{"compound": "BaMgGeS₄", "space_group": "Fdd2, #43", "method": "ML-r²SCAN", "r2SCAN gap without the coupling [eV]": 3.2}
{"compound": "SrSO4", "space_group": "Cmcm", "method": "ML-r²SCAN", "r2SCAN gap without the coupling [eV]": 6.7}